Estimates from a network trained on simulations for materials that may not exist (not calculations):

formula & space group & functional & predicted band gap [eV] \\
\hline
magnesium hydroxyphosphate & P$\bar{1}$ & ML-r2SCAN+rVV10 & 5.96 \\